Every entry in this file is a machine-learned estimate of what the listed functional would return, not a calculated or measured result. Some random noise has been added.

For Ba substituting for Mo with the H_S substitutional defect as its nearest neighbour in MoS2 monolayer, the surrogate HSE06 hybrid DFT pair stabilization energy (energy saved by combining two neutral defects into a neutral complex) is 2.5 eV.
Checked the surrogate HSE06 hybrid DFT binding energy of the complex (positive means attraction) for neutral pair from neutral constituents for a Ru–Sc defect pair (Ru_Ga–Scᵢ) in gallium antimonide and got about 1.3 eV.
The surrogate HSE06 hybrid DFT data give the binding energy (neutral pair from neutral constituents, positive = bound) for the (Cu_Sn–Fe_i) defect complex in rutile stannic oxide as 3.8 eV.
The surrogate HSE06 hybrid DFT result for the binding energy of the complex for neutral defects (energy released on pairing) of a complex of bromine substituting for oxygen and iron at an interstitial site in α-SnO is 0.1 eV.
For the binding energy (positive if they attract) (between neutral defects) of a defect pair of a Li atom occupying a La lattice site and a Si atom occupying an O lattice site in A-lanthanum sesquioxide, surrogate HSE06 hybrid DFT yields 3.6 eV.
The binding energy (positive if they attract) (between neutral defects) that surrogate HSE06 hybrid DFT assigns to the Al-vacancy pair (AlIn–VIn) in zinc-blende indium(III) phosphide is -0.1 eV.
At the surrogate HSE06 hybrid DFT level, the complex binding energy (> 0 is attractive) for neutral defects for a pair made of Au at an interstitial site and W at an interstitial site in rutile SnO2 is about 1.9 eV.
As for the complex formed by a Cr dopant on an Al site and the Na interstitial (Cr$_{Al}$–Na$_{i}$) in theta-aluminum(III) oxide, the binding energy (positive if they attract) (between neutral defects) with surrogate HSE06 hybrid DFT comes out at 0.85 eV.
Within the surrogate HSE06 hybrid DFT approximation, the binding energy of the complex for neutral pair from neutral constituents (positive means attraction) for Na in an interstitial position complexed with a Br atom occupying an O lattice site in MgO (Fm-3m) takes the value -0.3 eV.
Question: For the Ag_{i}-Pd_{Cu} associate in cuprite (cuprous oxide), what is the association energy for neutral pair from neutral constituents (energy cost of separating the pair) in surrogate HSE06 hybrid DFT? Answer: 0.8 eV.
